Machine-learning estimates, not calculations

ML-r2SCAN+rVV10 gives Pm-3m MgAg(110) on P6/mmm ZrB2(10-11) a work of separation of 2.42 J/m². ML-r2SCAN+rVV10 gives Pd7Se2(001) covered by Cr5B3(101) a work of separation of 3.94 J/m². ML-r2SCAN+rVV10 predicts that Cu3Au(111) on top of Si2N2O(010) (remark: this method failed its lab check) has a work of separation of 1.59 J/m². ML-r2SCAN+rVV10 gives Nb(100) covered by Ti5Si4(101) a work of separation of 4.47 J/m².